Ba5Cu25Te8(001) surface (I4/m) / ML-DFT-r2SCAN / CO adsorption energy (r2SCAN): -0.5 eV
YRuP4 (P21/m), (10-1) surface / ML-RPBE / adsorption energy of atomic nitrogen at the GGA-RPBE level: 0.2 eV
LiIr2Bi (Fm-3m), (110) surface / ML-RPBE / E_ads of CO (RPBE): -2.2 eV
Sc4Ga2NiAg (P4/mmm), (112) surface / an ML model of the study of adsorption in HSE06 (starting from r2SCAN's structures) / HCOO adsorption energy (HSE06): -3.7 eV
AlInPd2(110) surface (Fm-3m) / ML-DFT-r2SCAN / adsorption energy E_ads of O at the r2SCAN level: -0.4 eV
ZrTa5 (Cmmm), (100) surface / an ML model of the study of adsorption in HSE06+D4 (starting from r2SCAN+rVV10's structures) / CO adsorption energy (HSE06+D4): -3.3 eV
CaNb2O6 (Pbam), (010) surface / an ML model of the study of adsorption in HSE06 (starting from r2SCAN's structures) / F adsorption energy (HSE06): 1.6 eV
AlH2TcTh(112) surface (Cmcm) / ML-DFT-r2SCAN / adsorption energy E_ads of Cl at the r2SCAN level: -2.2 eV
Ir5Si6(001) surface (Immm) / ML-RPBE / E_ads of CO (RPBE): -0.9 eV
Al2GeTe(110) surface (I-42d) / ML-RPBE / E_ads of OH (RPBE): -0.8 eV
CaZnSi (P63/mmc), (10-13) surface / ML-RPBE / adsorption energy of atomic nitrogen at the GGA-RPBE level: -0.4 eV
AuHg3Rb(110) surface (Cmcm) / ML-DFT-r2SCAN / adsorption energy E_ads of O at the r2SCAN level: 1.4 eV
Th2V3Mo2N (R-3m), (01-18) surface / an ML model of the study of adsorption in HSE06 (starting from r2SCAN's structures) / H2O adsorption energy (HSE06): -0.9 eV
LaPd4As2 (P42/mnm), (211) surface / ML-RPBE / adsorption energy of atomic oxygen at the GGA-RPBE level: 0.1 eV
Ge7O20Ti3(151) surface (Cmmm) / an ML model of the study of adsorption in HSE06 (starting from r2SCAN+rVV10's structures) / H adsorption energy (HSE06): -0.9 eV
Ge3MnNbY6(11-20) surface (P3m1) / ML-DFT-r2SCAN / adsorption energy E_ads of O at the r2SCAN level: -3.5 eV